These calculated values have been blurred a little, so none is exact

approximate HSE06 predicts that the Nb_{Zr}–O_{i} complex in baddeleyite (ZrO2) has a binding energy (positive if they attract) (between neutral defects) of 1.09 eV.